Task: estimate the ML-r²SCAN result for Ba1 Nb2 O8 Ru1 (#2).
Answer: ε_elec from r2SCAN 5.30

Task: estimate the ML-HSE06 result for F vacancy in LiScF4 (C2/c) (remark: further charges may be stable).
Answer: (+/0) donor level above the valence band 7.50 eV

Q: What does ML-r²SCAN, quasi-harmonic to first order give for Ag4 In1 Te3 Ti1 (#11)?
A: The r²SCAN orientation-averaged coefficient of linear thermal expansion at 300 K is 21.1 ×10⁻⁶ K⁻¹.

Q: What does ML-r²SCAN give for Ba2 La6 Pt3 Rh3 Sr1 (#115)?
A: The E_f is -0.78 eV per atom.

Task: estimate the ML-r²SCAN result for the Ca–Ge antisite pair in Ca1 Ge1 O3 (#62) (charge: 0).
Answer: close anti-site pair energy 4.63 eV

Q: What does ML-HSE06+D3 give for CuF (F-43m)?
A: The E_f is -1.05 eV per atom.

Task: estimate the ML-r²SCAN+rVV10 result for ZrVS4 (C2/m).
Answer: intraband plasma frequency 1.57 eV

Task: estimate the ML-r²SCAN result for a (21-1)-oriented surface of C3 Cd1 Cs1 N3 O2 S1 (#14).
Answer: IP 6.09 eV